A fitted model's guesses for known or invented materials.

At the ML-r²SCAN level, Ca4Ni8As7 in #11 shows an atomization energy per atom with SOC of 4.12 eV per atom.